Estimates, from a fitted model

compound | ML-estimated incompressibility [GPa]
Pr7Al7C6 100
ZnCrO4 77
PbEuO2Br [I4/mmm] 56
V0.9506Nb0.0194Sb2 90
Mo0.9Cr0.1P2 [Cmc21] 210
SrMoS4 38
Mn3C4O8 74
CsCoP3HO10 39